Machine-learning estimates, not calculations

Task: estimate the ML-estimated r2SCAN+rVV10 result for Zr2Ni (101) grown on ZnGeP2 (110) (remark: this method failed a lab check: work of separation).
Answer: work of separation per unit area 3.3 J/m²

Task: estimate the ML-estimated r2SCAN+rVV10 result for P4/nmm InBi(001) on P21/m ZrTe3(001).
Answer: work of separation per unit area 0.3 J/m²

Task: estimate the ML-estimated r2SCAN+rVV10 result for the Al (111)/C49-structured TiSi2 (001) interface (remark: this method has passed no lab check, and failed one on pairs that react).
Answer: interface separation energy 2.1 J/m²

Task: estimate the ML-estimated r2SCAN+rVV10 result for MgAl2O4 (110) grown on AlP (110).
Answer: work of separation per unit area 1.7 J/m²